Estimated by a model fitted to DFT

zinc blende InP, interstitial W (W_i) diffusion, singly positive by ML-predicted hybrid DFT (HSE06) -> migration barrier 1.12 eV
monoclinic HfO2, Hf-vacancy-assisted migration of Hf-site Y, net charge -5 by ML-hybrid DFT (HSE06) -> migration barrier 2.69 eV
diamond-cubic C, C-vacancy-assisted migration of C-site Re, singly positive by ML-predicted DFT (r2SCAN) -> migration barrier 8.44 eV
zinc blende BAs, B-vacancy-assisted migration of B-site Sr, net charge 0 by ML-DFT (r2SCAN) -> migration barrier 3.71 eV